| Compound | Space group | Theory | Reflectance (650 nm) [%] |
|---|---|---|---|
| Ca2CrNi3Ge4 | P-4m2 | ML-r²SCAN | 57 |
| Ti4YGa | C2/m | ML-r²SCAN | 57 |
| Ni2SnGeN | P2_1/m | ML-r2SCAN+rVV10 | 53 |
| Ca3Mg15In4Si6Ir8 | P-3m1 | ML-r²SCAN | 48 |
| ScRh2B2N | I4/mmm | ML-r²SCAN | 48 |
| Ho6Mn23 | Fm-3m | ML-r²SCAN | 52 |
| Sc4Mn3Zn4CuNi12 | P-4m2 | ML-r²SCAN | 58 |
| ScZr2Si2 | P4/mbm | ML-r²SCAN | 50 |